Machine-learning estimates, not calculations

P-62m CaAgP(0001) on P42/mmc PtS(100) by estimated r2SCAN+rVV10 -> work of separation 2 J/m²
fcc Ag(110) on top of rhombohedral RbTbS2(10-14) by estimated r2SCAN+rVV10 (remark: this method failed a lab check: work of separation) -> work of separation 0.9 J/m²
orthorhombic In4Se3(010) on top of cubic KCl(100) by estimated r2SCAN+rVV10 -> work of separation 0.1 J/m²
P-6m2 WN(0001) on Pnma NiSi(111) by estimated r2SCAN+rVV10 -> work of separation 5.2 J/m²